{"formula": "orthorhombic YSc3Zr2", "sg": "Cmcm", "xc": "ML-r2SCAN", "CIE 1976 lightness": 80.0}
{"formula": "monoclinic Ti7V2FeNi6Te9", "sg": "C2/m", "xc": "ML-r2SCAN", "CIE 1976 lightness": 73.5}
{"formula": "SrLi3MgAl6PtRh", "sg": "Pm", "xc": "ML-r2SCAN", "CIE 1976 lightness": 76.6}
{"formula": "PdAg5Zn6", "sg": "Immm", "xc": "ML-r2SCAN", "CIE 1976 lightness": 89.0}
{"formula": "tetragonal Ag5AuGa2", "sg": "I4/mcm", "xc": "ML-r2SCAN", "CIE 1976 lightness": 89.9}
{"formula": "triclinic Zn2Ga4Ni5", "sg": "P-1", "xc": "ML-r2SCAN", "CIE 1976 lightness": 75.2}
{"formula": "hexagonal Hf3CoIr2Al3", "sg": "P-62m", "xc": "ML-r2SCAN", "CIE 1976 lightness": 77.5}
{"formula": "cubic ThSn", "sg": "Fm-3m", "xc": "ML-r2SCAN", "CIE 1976 lightness": 72.9}
{"formula": "Mg2IrAu", "sg": "P4/mmm", "xc": "ML-r2SCAN", "CIE 1976 lightness": 84.0}
{"formula": "tetragonal SrSn2Cu6", "sg": "P4/mmm", "xc": "ML-r2SCAN", "CIE 1976 lightness": 80.3}
{"formula": "orthorhombic SrCaInGa", "sg": "Amm2", "xc": "ML-r2SCAN", "CIE 1976 lightness": 78.2}
{"formula": "rhombohedral Ta2Ti2SiAuN2", "sg": "R3m", "xc": "ML-r2SCAN", "CIE 1976 lightness": 80.1}
{"formula": "monoclinic Hf12AlV4Sb3W", "sg": "P2/c", "xc": "ML-r2SCAN", "CIE 1976 lightness": 76.6}
{"formula": "tetragonal Au2MgAl", "sg": "P4/mmm", "xc": "ML-r2SCAN", "CIE 1976 lightness": 92.1}
{"formula": "hexagonal Y3Ag2Zn3", "sg": "P-62m", "xc": "ML-r2SCAN", "CIE 1976 lightness": 79.9}
{"formula": "Au7Ga10", "sg": "R-3m", "xc": "ML-r2SCAN", "CIE 1976 lightness": 88.6}